Neural-network predictions (not first-principles results).

SrAu2O4(112)/Rb2PtS2(011) heterojunction
functional: ML-r2SCAN+rVV10 with HSE06 band edges
valence-band offset (SrAu2O4 minus Rb2PtS2): -1.1 eV

BaTaF7 (space group Pa-3, cubic), O-for-F substitution
functional: ML-HSE06
remark: further charges may be stable
E(0/1-) - E_VBM: 3.9 eV

Sr6Y2Fe2Si3N12 (space group P2_1/m, monoclinic)
functional: ML-HSEsol
formation enthalpy: -1.2 eV atom⁻¹

Hf10TiN8 (space group P42/mnm), (201) surface
functional: ML-r2SCAN
work function φ: 3.1 eV

C18H28Br2 (space group P-1, triclinic), (012) surface
functional: ML-r2SCAN+rVV10
valence band maximum below the vacuum level: 5.4 eV

film of Fe2B(101) on Ca4P2O(110)
functional: ML-r2SCAN+rVV10
remark: this method failed a lab check
work of separation: 1.5 J/m²

amorphous Si–Sr–Ti–O–N (25.1 at.% Si, 9.3 at.% Sr, 6.1 at.% Ti, 35.8 at.% O and 23.8 at.% N)
functional: ML-r2SCAN
remark: a learned potential made the glass
estimated bandgap with tail states: 2.2 eV

Ca12Ag3Sb9Te4Ru2 (space group P2_12_12_1, orthorhombic)
functional: ML-r2SCAN
formation enthalpy: -1.1 eV atom⁻¹